Surrogate-model predictions

formula & symmetry & case & theory & remark & thermodynamic charge transition level (+1/0) from the valence band [eV] \\
\hline
cubic BAs & F-43m & Te on As's site next to interstitial H & surrogate HSE06 & shallow levels aren't counted & 0.16 \\